# Machine-learning estimates for materials that may not exist

When MgIn on SiGe(001) is calculated with ML-r2SCAN, the interface energy is 0.60 J/m².
We ran ML-r2SCAN on the (10-11) surface plane of Pu4Ti8C2SeO3 [R3] and found that its WF is 2.99 eV.